Surrogate-model predictions

[estimated HSE06] orthorhombic Si2N2O, single Fe interstitial next to Cu substituting for Si: binding energy (positive if they attract) (Cu_Si(-3) + Fe_i(0) → Cu_Si–Fe_i(-3)) = 0.91 eV
[ML-HSE06] monoclinic ZrO2, Ba_Zr-Ga_Zr complex: binding energy at E_F = the conduction band's bottom = 0.41 eV
[ML-estimated hybrid DFT (HSE06)] HfO2 (Pca21), Se on O's site next to interstitial vanadium (V, which isn't a vacancy) (remark: shallow levels aren't counted): E(2+/+) - E_VBM = 3.15 eV
[ML-estimated HSE06] wurtzite AlN, Mn on Al's site next to P on N's site: binding energy (positive if they attract) (Mn_Al(+1) + P_N(0) → Mn_Al–P_N(+1)) = 1.07 eV
[ML-estimated HSE06] α-Al2O3, F at a site normally held by O and the O interstitial on neighbouring sites: pair binding energy (F_O(+1) + O_i(0) → F_O–O_i(+1)) = 0.27 eV
[ML-estimated HSE06] Ga2O3 (C2/m), 0 state of the W interstitial, β-phase: migration energy = 1.35 eV
[ML-predicted r2SCAN] LiTaO3, S interstitial, q = -2, rhombohedral: rate-limiting migration barrier = 1.25 eV
[ML-estimated HSE06] cassiterite (SnO2), substitutional Be on the Sn site as a nearest neighbour of Nb at a site normally held by Sn: binding energy (positive if they attract) (Be_Sn(-1) + Nb_Sn(+1) → Be_Sn–Nb_Sn(0)) = 0.94 eV
[ML-estimated HSE06] α-quartz SiO2 (P3221), extra Cu atom between lattice sites directly beside a single O vacancy: binding energy (positive if they attract) (Fermi level at mid-gap) = 0.85 eV
[estimated HSE06] HfZrO4 (Pc), La_Hf-Fe_i complex, an ordered alloy: energy released by the reaction La_Hf(-1) + Fe_i(+2) → La_Hf–Fe_i(+1) = 0.6 eV
[estimated HSE06] SiGe, ordered as zinc blende (the real alloy is random), B_Ge substitutional defect in the first coordination shell of Sr substituting for Ge (remark: shallow levels aren't counted): transition level for 0/-1 relative to the VBM = 0.36 eV
[estimated r2SCAN] fluorite-type NiSi2, H_int: diffusion barrier = 0.36 eV
[estimated HSE06] rhombohedral LaAlO3, substitutional Ca on the Al site and K at a site normally held by La side by side (remark: shallow levels aren't counted): transition level above valence band (-1/-2) = 1 eV
[ML-r2SCAN] MgO, Te_O-V_O pair [+2], rock-salt: migration barrier = 3.28 eV
[ML-predicted r2SCAN] Au (Fm-3m), interstitial He atom, fcc: migration enthalpy = 0.21 eV
[ML-predicted HSE06] zinc-blende GaP, substitutional Be on the Ga sublattice paired with an O atom occupying a P site: complex binding energy, Be_Ga(-1) + O_P(+1) → Be_Ga–O_P(0) = 0.91 eV
[ML-HSE06] ZrSiO4, Sb atom at an interstitial site in charge state +1, zircon-type: migration barrier = 0.58 eV
[surrogate HSE06] zinc-blende GaAs (F-43m), Ti_Ga-Na_i complex: binding energy associated with Ti_Ga(+1) + Na_i(+1) → Ti_Ga–Na_i(+2) = -0.26 eV
[surrogate HSE06] BN (F-43m), interstitial Cr next to interstitial H (remark: shallow levels aren't counted): 0/-1 charge-state transition energy above the VBM = 5.51 eV
[ML-estimated HSE06] wurtzite GaN, nearest-neighbor pair of a Ga atom at an interstitial site and a Ga atom occupying a N site (remark: shallow levels aren't counted): transition level above valence band (+1/-1) = 2.93 eV
[surrogate r2SCAN] NiSi, diffusing H interstitials, orthorhombic: migration barrier = 0.53 eV
[ML-HSE06] silicon, Au_Si-Cl_i complex: pair binding energy at total charge 0 = 1.25 eV
[ML-HSE06] 4H-SiC, Ti_Si-Cu_i pair: binding energy for Ti_Si(0) + Cu_i(+1) → Ti_Si–Cu_i(+1) = 0.6 eV
[ML-predicted HSE06] diamond, Sr(C) diffusing via V(C), q = +2: migration barrier = 8.86 eV